Neural-network predictions for real and hypothetical materials (not calculations)

When Al2O3 with a crystalline Pb3WC4 metal gate is calculated with ML-r²SCAN (remark: a learned potential made the glass), the unrelaxed work of separation is 0.58 J/m². We ran ML-r²SCAN on crystalline MoN on amorphous HfO2 with 4.5 O/nm² between them (remark: a learned potential made the glass) and found that its unrelaxed work of separation is 3.73 J/m². When HfO2 with a crystalline Ti3Mo metal gate is calculated with ML-r²SCAN (remark: a learned potential made the glass), the unrelaxed work of separation is 4.04 J/m². We ran ML-r²SCAN on Al2O3 with a Ho metal gate (remark: a learned potential made the glass) and found that its unrelaxed work of separation is 4.24 J/m². We ran ML-r²SCAN on SiO2 with a crystalline Pt metal gate (remark: a learned potential made the glass) and found that its unrelaxed work of separation is 0.39 J/m². When ZrO2 with a Bi3Ir metal gate is calculated with ML-r²SCAN (remark: a learned potential made the glass), the unrelaxed work of separation is 0.13 J/m². We ran ML-r²SCAN on HfSiO4 with a crystalline Ti3TaC4 metal gate (remark: a learned potential made the glass) and found that its unrelaxed work of separation is 0.99 J/m². When ZrO2 with a crystalline RuV metal gate, interfacial oxygen 2 nm⁻² is calculated with ML-r²SCAN (remark: a learned potential made the glass), the unrelaxed work of separation is 3.32 J/m². We ran ML-r²SCAN on ZrO2 with a Mo3Pt metal gate, interfacial oxygen 2 nm⁻² (remark: a learned potential made the glass) and found that its unrelaxed work of separation is 3.17 J/m². When HfO2 with an AlCd metal gate is calculated with ML-r²SCAN (remark: a learned potential made the glass), the unrelaxed work of separation is 1.55 J/m². We ran ML-r²SCAN on ScY on amorphous Al2O3 with 4.5 O/nm² between them (remark: a learned potential made the glass) and found that its unrelaxed work of separation is 3.65 J/m². We ran ML-r²SCAN on HfO2 with a crystalline HfTi metal gate (remark: a learned potential made the glass) and found that its unrelaxed work of separation is 4.27 J/m². We ran ML-r²SCAN on Al2O3 with a RuTi metal gate (remark: a learned potential made the glass) and found that its unrelaxed work of separation is 2.86 J/m². We ran ML-r²SCAN on SiO2 with an AgSi metal gate (remark: a learned potential made the glass) and found that its unrelaxed work of separation is 0.32 J/m². We ran ML-r²SCAN on ZrO2 with a VZr metal gate (remark: a learned potential made the glass) and found that its unrelaxed work of separation is 4.23 J/m². When crystalline NbTi on amorphous ZrO2 is calculated with ML-r²SCAN (remark: a learned potential made the glass), the unrelaxed work of separation is 4.21 J/m².